Q: What does ML-r2SCAN give for the (0001) InTaAuN surface [R-3m, no. 166]?
A: The surface energy is 0.6 J/m2.

Q: What does ML-HSE06 give for SnRuSe [P2_1/c, no. 14]?
A: The predicted band gap is 0.0 eV.

Task: estimate the ML-RPBE result for the (0 0 1) Ga4V13Al3 surface [Pmm2, no. 25].
Answer: adsorption energy of CO by RPBE -2.2 eV

Q: What does ML-r2SCAN+rVV10 give for C5H8CoBrN2 [C2/c]?
A: The formation energy is -0.1 eV/atom.

Task: estimate the ML-r2SCAN result for the (2 2 1) AcZrGe3Au5 surface [Pm-3m, no. 221].
Answer: work function 4.0 eV

Q: What does ML-r2SCAN give for TlIrCl6 [Pmmm, no. 47]?
A: The mean electron effective mass is 1.5 m_e.

Q: What does ML-r2SCAN give for PtBi on top of AlAs(001)?
A: The interface energy is 0.5 J/m².

Task: estimate the ML-r2SCAN+rVV10 result for Si0.77B0.12Al0.11OxNy glass (N/(N+O) = 0.41) (remark: a learned potential made the glass).
Answer: formation energy -2.1 eV/atom

Task: estimate the ML-r2SCAN+rVV10 with HSE06 band edges result for H on the Se site in W2MoSe6 [P-6m2, no. 187] (growth conditions most conducive to defect formation) (remark: further charges may be stable).
Answer: formation energy with Fermi level in mid gap 1.7 eV

Task: estimate the ML-r2SCAN result for Y2ZnCu14Ag31Sn21 [R3].
Answer: predicted band gap 0.0 eV

Q: What does ML-HSE06 give for the (1 0 2) CaZn2BeO4 surface [I-42m, no. 121] (from the bulk band edges)?
A: The ionization energy is 6.1 eV.

Q: What does ML-r2SCAN give for Ta0.75Pb0.25O2.125 glass (remark: a learned potential made the glass)?
A: The static dielectric constant is 20.

Q: What does ML-r2SCAN give for PtSi on top of GaN(0001)?
A: The interface energy is 1.0 J/m².

Q: What does ML-DD-r2SCANH with spin-orbit coupling give for AsNdS4 [C2, no. 5] (remark: 4f levels left out)?
A: The predicted band gap is 2.8 eV.

Q: What does ML-r2SCAN give for the (0001) surface of RbNbSb2H2O9 [R3m]?
A: The ionization energy is 5.4 eV.

Task: estimate the ML-r2SCAN+rVV10 result for HfTi5In6 [C2, no. 5].
Answer: shear modulus 61 GPa